Estimates, from a fitted model

ML-estimated melting point [K]
SbPd3 is 1338
Cs3CrF6 is 1115
K3FeF6 is 1063
Dy3AgGeO7 is 1872
Os2V is 2448
Ni2Pb3 is 852
Cd2Sb3Br13 is 534
MnSn is 1144
NbSe is 1978
Na6AgPbIO9 is 1046
Pt0.9Ir0.1 is 1894
Nb3V4 is 2052
Ca2SeBr is 1726
SrMg3 is 907
H10MoN2S4 is 569
HoP0.297S0.693O0.006 is 2453